crystal	method	remark	ΔV<sub>th</sub> [V]
amorphous SiO<sub>2</sub>–HfO<sub>2</sub> dielectric stack whose thulium oxide interlayer contains 10.9×10¹⁴ cations per square centimetre	ML-r2SCAN	a learned potential made the glass; this method failed a lab check; the HfO2 is largely crystalline	-0.24
stack with a mixed oxide of polonium (50%) and scandium (50%) between amorphous SiO<sub>2</sub> and amorphous HfO<sub>2</sub>	ML-r2SCAN	a learned potential made the glass; this method failed a lab check; the HfO2 is largely crystalline	-0.68